Formula; Functional; Remark; Result
SiGe (Ge content 31.25%)/SiGe (Ge content 96.875%) heterostructure, strained to Si (110); ML-HSE06+SOC; this method failed a lab check; hole barrier from the first layer into the second -0.7 eV
Sn10Ge24Se66 glass (at.%); ML-r2SCAN with HSE06's shift; "a learned potential made the glass; this method failed a lab check"; predicted Tauc gap 1.4 eV